Q: What does ML-r²SCAN shifted to the HSE06 gap give for NaBiO2 in Pbca?
A: The ideal solar conversion efficiency of a 0.5 micron thick PV cell without phonon-assisted absorption is 1.4 %.

Q: What does ML-r²SCAN shifted to the HSE06 gap give for LiAlGe in F-43m?
A: The ideal solar conversion efficiency of a 0.5 micron thick PV cell without phonon-assisted absorption is 0.0 %.

Task: estimate the ML-r²SCAN shifted to the HSE06 gap result for YHfNbO6 in P21/c.
Answer: ideal solar conversion efficiency of a 0.5 micron thick PV cell without phonon-assisted absorption 0.0 %

Q: What does ML-r²SCAN shifted to the HSE06 gap + SOC give for NaBiWO4(SO4) in I-4?
A: The ideal solar conversion efficiency of a 0.5 micron thick PV cell without phonon-assisted absorption is 0.0 %.

Q: What does ML-r²SCAN+rVV10 shifted to the HSE06 gap give for C14H14MnN10 in P6322?
A: The ideal solar conversion efficiency of a 0.5 micron thick PV cell without phonon-assisted absorption is 0.9 %.

Task: estimate the ML-r²SCAN shifted to the HSE06 gap result for CrIrSnO4 in C2/c.
Answer: ideal solar conversion efficiency of a 0.5 micron thick PV cell without phonon-assisted absorption 18.9 %

Q: What does ML-r²SCAN shifted to the HSE06 gap give for Ca4TiN4 in P-1?
A: The ideal solar conversion efficiency of a 0.5 micron thick PV cell without phonon-assisted absorption is 5.7 %.

Q: What does ML-r²SCAN shifted to the HSE06 gap give for Cs3MgInSn3 in P21?
A: The ideal solar conversion efficiency of a 0.5 micron thick PV cell without phonon-assisted absorption is 27.7 %.

Task: estimate the ML-r²SCAN shifted to the HSE06 gap result for SrAg2S2 in P-3m1.
Answer: ideal solar conversion efficiency of a 0.5 micron thick PV cell without phonon-assisted absorption 24.0 %

Q: What does ML-r²SCAN+rVV10 shifted to the HSE06 gap give for SiO(SO3) in P1?
A: The ideal solar conversion efficiency of a 0.5 micron thick PV cell without phonon-assisted absorption is 0.0 %.

Task: estimate the ML-r²SCAN+rVV10 shifted to the HSE06 gap result for Fr6Ba2SrAg3Bi5 in Cmcm.
Answer: ideal solar conversion efficiency of a 0.5 micron thick PV cell without phonon-assisted absorption 20.0 %

Task: estimate the ML-r²SCAN+rVV10 shifted to the HSE06 gap result for C3H5KN4O3S in P21/c.
Answer: ideal solar conversion efficiency of a 0.5 micron thick PV cell without phonon-assisted absorption 0.0 %

Q: What does ML-r²SCAN+U shifted to the HSE06 gap give for Al2InSnO6 in R3?
A: The ideal solar conversion efficiency of a 0.5 micron thick PV cell without phonon-assisted absorption is 8.9 %.

Task: estimate the ML-r²SCAN+U shifted to the HSE06 gap result for CsTiV2O7 in P21/c.
Answer: ideal solar conversion efficiency of a 0.5 micron thick PV cell without phonon-assisted absorption 13.3 %

Task: estimate the ML-r²SCAN+U shifted to the HSE06 gap result for Li4CoSiO6 in C2.
Answer: ideal solar conversion efficiency of a 0.5 micron thick PV cell without phonon-assisted absorption 4.1 %

Task: estimate the ML-r²SCAN shifted to the HSE06 gap result for BiAuO3 in Cmcm.
Answer: ideal solar conversion efficiency of a 0.5 micron thick PV cell without phonon-assisted absorption 11.2 %

Task: estimate the ML-r²SCAN+rVV10 shifted to the HSE06 gap result for Cs2SrU3S8 in R3m.
Answer: ideal solar conversion efficiency of a 0.5 micron thick PV cell without phonon-assisted absorption 13.8 %

Task: estimate the ML-r²SCAN+U shifted to the HSE06 gap result for AcIn3Al4O12 in Im-3.
Answer: ideal solar conversion efficiency of a 0.5 micron thick PV cell without phonon-assisted absorption 0.0 %

Q: What does ML-r²SCAN shifted to the HSE06 gap give for LiScC2O6 in P21?
A: The ideal solar conversion efficiency of a 0.5 micron thick PV cell without phonon-assisted absorption is 0.0 %.

Q: What does ML-r²SCAN shifted to the HSE06 gap give for Mg2PaN3 in Immm?
A: The ideal solar conversion efficiency of a 0.5 micron thick PV cell without phonon-assisted absorption is 1.9 %.

Task: estimate the ML-r²SCAN+rVV10 shifted to the HSE06 gap result for ZnCaGeSe4 in P21/m.
Answer: ideal solar conversion efficiency of a 0.5 micron thick PV cell without phonon-assisted absorption 11.8 %

Q: What does ML-r²SCAN shifted to the HSE06 gap give for LiMg4RhF12 in Cmm2?
A: The ideal solar conversion efficiency of a 0.5 micron thick PV cell without phonon-assisted absorption is 0.1 %.

Task: estimate the ML-r²SCAN+rVV10 shifted to the HSE06 gap result for CdInI3Br in P1.
Answer: ideal solar conversion efficiency of a 0.5 micron thick PV cell without phonon-assisted absorption 4.8 %

Q: What does ML-r²SCAN shifted to the HSE06 gap give for Li6Ni3In5GaO15 in C2/c?
A: The ideal solar conversion efficiency of a 0.5 micron thick PV cell without phonon-assisted absorption is 0.1 %.